Rough figures, taken from calculations and perturbed at random

## monoclinic HfO2 [P21/c], Sr on Hf's site next to Sr on Hf's site
approximate HSE06 results
remark: the host may rearrange around Sr_Hf–Sr_Hf(-2); the host may rearrange around Sr_Hf(0)
binding energy (positive if they attract) (Sr_Hf(-2) + Sr_Hf(0) → Sr_Hf–Sr_Hf(-2)): 0.81 eV

## wurtzite AlN, interstitial La diffusion, 3+ charge state
approximate r2SCAN results
remark: In r2SCAN a form with the displaced host atom further from the guest, or the host further rearranged, lies up to 1.0 eV below the lowest compact form
migration barrier (within the (0 0 1) plane): 1.17 eV

## monoclinic ZrO2, nearest-neighbor H_i–Cl_O pair
approximate HSE06 results
binding energy (positive if they attract) (Cl_O(+1) + H_i(-1) → Cl_O–H_i(0)): 0.18 eV

## α-GaN, nearest-neighbor P_N–Mn_Ga pair
approximate HSE06 results
transition level above valence band (+1/0): 0.87 eV

## ordered Hf0.5Zr0.5O2 [Pc, #7], nearest-neighbor Y_Hf–W_Hf pair, compositionally ordered alloy
approximate HSE06 results
transition level above valence band (0/-1): 3.75 eV

## c-Si, nearest-neighbor S_Si–Ga_Si pair
approximate HSE06 results
binding energy (positive if they attract) (Ga_Si(-1) + S_Si(+2) → Ga_Si–S_Si(+1)): 1.99 eV

## α-Al2O3 [R-3c], C on Al's site next to La on Al's site
approximate HSE06 results
remark: C_Al–La_Al(-5) can rearrange into a lower defect; C_Al–La_Al(-5) has rearranged away from the named sites; the host may rearrange around C_Al–La_Al(-5); C_Al–La_Al(-5) may not be converged; the host may rearrange around C_Al(-3)
binding energy (positive if they attract) (Fermi level at the conduction band's bottom): 4 eV

## 3C-SiC, interstitial Mg diffusion, 2+ charge state
approximate r2SCAN results
migration barrier (in all three dimensions): 2.21 eV